These calculated values have been blurred a little, so none is exact

1. monoclinic hafnium oxide, complex of tin replacing hafnium and tin replacing hafnium: approximate DFT-HSE06 binding energy Eb for (Sn_Hf–Sn_Hf)′′ from Sn_Hf′′ + Sn_Hf^× (> 0 is attractive) 0.67 eV
2. 4H-SiC (P63mc), N on C's site next to a vacancy of C: approximate DFT-HSE06 charge-state transition level (0/−) under the CBM 0.77 eV